Rough figures, taken from calculations and perturbed at random.

With the approximate r²SCAN+rVV10 with HSE06 band edges functional, the VBO (PtTe$_2$ relative to MgBr$_2$) for a MgBr$_2$/PtTe$_2$ van der Waals heterostructure (remark: this method failed a lab check: barrier for holes) works out to about 4.19 eV.
As for a ZrNI/Mo$_x$W$_{1-x}$S$_2$ (x = 0.75) van der Waals heterostructure (remark: this method failed a lab check: barrier for holes), the VBO (Mo$_{0.75}$W$_{0.25}$S$_2$ relative to ZrNI) with approximate r²SCAN+rVV10 with HSE06 band edges comes out at -1.00 eV.
Turning to a MgAl$_2$S$_4$/Bi$_2$Te$_2$S van der Waals heterostructure (remark: this method failed a lab check: barrier for holes), the approximate r²SCAN+rVV10 with HSE06 band edges VBO (Bi$_2$Te$_2$S relative to MgAl$_2$S$_4$) amounts to 0.3 eV.
For Mo0.25W0.75Te2 on PtSe2 (remark: this method failed a lab check: barrier for holes), the approximate r²SCAN+rVV10 with HSE06 band edges VBO (PtSe$_2$ relative to Mo$_{0.25}$W$_{0.75}$Te$_2$) is about -0.9 eV.
The value we adopt for the approximate r²SCAN+rVV10 with HSE06 band edges VBO (BiTeI relative to HfS$_2$) of a HfS$_2$/BiTeI van der Waals heterostructure (remark: this method failed a lab check: barrier for holes) is 0.82 eV.
For the VBO (GaSe relative to BiClTe) of BiClTe on GaSe (remark: this method failed a lab check: barrier for holes), approximate r²SCAN+rVV10 with HSE06 band edges yields -0.45 eV.
With exchange and correlation described by approximate r²SCAN+rVV10 with HSE06 band edges, the VBO (Mo$_{0.75}$W$_{0.25}$Se$_2$ relative to GaS) for a GaS/Mo$_x$W$_{1-x}$Se$_2$ (x = 0.75) van der Waals heterostructure (remark: this method failed a lab check: barrier for holes) is about 1.0 eV.
In this work, the VBO (MoO$_3$ relative to CaI$_2$) for a CaI$_2$/MoO$_3$ van der Waals heterostructure (remark: this method failed a lab check: barrier for holes) at the approximate r²SCAN+rVV10 with HSE06 band edges level is about -2.27 eV.
